Estimated by a model fitted to DFT

Crystal; Functional; Remark; Work of separation [J/m^2]
Fm-3m TiC(100) on P63/mmc Ti(10-10); ML-estimated r2SCAN+rVV10; -; 4
film of silver(001) on yttrium fluoride (001) (β-YF3 structure); ML-estimated r2SCAN+rVV10; this method failed a lab check: a work of adhesion's change between two substrates; 0.6
Pn-3m silver oxide (100) deposited on Fm-3m mercuric fluoride (111); ML-estimated r2SCAN+rVV10; -; 1.1
TiAl(101) on HfGeO4(001) (scheelite structure); ML-estimated r2SCAN+rVV10; this method failed a lab check: a work of adhesion's change between two substrates; 2.8